Machine-learning estimates, not calculations

ML-r²SCAN+rVV10 predicts that Fm-3m Yb(111) on Pmn21 TaIrTe4(001) has an ideal work of separation of 1.5 J m-2.

ML-r²SCAN+rVV10 gives a HfSi(110)/Pt(110) stack an ideal work of separation of 5.2 J m-2.

ML-r²SCAN+rVV10 predicts that a Pt3Ge2(001)/Pd2Si(10-10) stack has an ideal work of separation of 2.6 J m-2.

ML-r²SCAN+rVV10 predicts that a Rh2O3(100)/hexagonal GaN(11-20) stack has an ideal work of separation of 3.2 J m-2.

ML-r²SCAN+rVV10 gives a Ti9Se2(010)/V(100) stack an ideal work of separation of 3.3 J m-2.

ML-r²SCAN+rVV10 gives a 4H SiC(0001)B/RbAlF4(100) stack an ideal work of separation of 1 J m-2.

ML-r²SCAN+rVV10 predicts that an Au(111)/hexagonal C(0001) stack has an ideal work of separation of 0.5 J m-2.

ML-r²SCAN+rVV10 predicts that Pm-3m TbMg(110) on Pm-3m Ni3Ge(100) has an ideal work of separation of 3.7 J m-2.